Surrogate-model predictions

bulk 2H-WSe2, Cu on W's site next to Ta on W's site by estimated HSE06 -> stabilization energy of the pair in Cu_W(-1) + Ta_W(-1) → Cu_W–Ta_W(-2) -0.22 eV
α-Al2O3, Be on Al's site next to Hf on Al's site by ML-predicted HSE06 -> binding energy in the neutral charge state 6.43 eV
zinc-blende CdTe, one Hf atom in place of a host Cd atom adjacent to a single F atom replacing Te by ML-estimated HSE06 -> binding energy associated with F_Te(-1) + Hf_Cd(+2) → F_Te–Hf_Cd(+1) 1.11 eV
rutile SnO2, Lu in place of one Sn atom next to N substituting for O by surrogate HSE06 -> fixed-charge binding energy (q = +2) 1.89 eV
rutile (TiO2), copper atom at an interstitial site beside a vacant titanium site by ML-HSE06 -> binding energy (Fermi level at the host's own trapped hole's level) 0.29 eV
HfZrO4 (Pc), F_i interstitial beside Cd at a Zr site, an ordered alloy by estimated HSE06 -> binding energy of the pair in charge state -5 0.16 eV
rutile GeO2, Ga_Ge-Fe_i pair by ML-estimated HSE06 -> binding energy (positive if they attract) (Fermi level at mid-gap) 1.14 eV
ZB InP, Ca_In substitutional defect adjacent to the P_In substitutional defect by surrogate HSE06 -> binding energy, neutral complex from neutral partners 1.59 eV
polar orthorhombic HfO2 (Pca21), B on Hf's site next to interstitial N by ML-estimated HSE06 -> binding energy evaluated at the conduction band's bottom 0.58 eV
4H-SiC, complex of Bi substituting for Si and substitutional Mg on the Si sublattice by estimated HSE06 -> binding energy (positive if they attract) (between neutral defects) 2.53 eV
diamond, aluminum replacing a carbon atom paired with tellurium substituting for carbon by estimated HSE06 -> binding energy in the neutral charge state 3.67 eV
zinc-blende GaAs (F-43m), Te_As substitution next to an O atom at an interstitial site by ML-estimated HSE06 -> binding energy (positive if they attract) (Te_As(+1) + O_i(0) → Te_As–O_i(+1)) 0.05 eV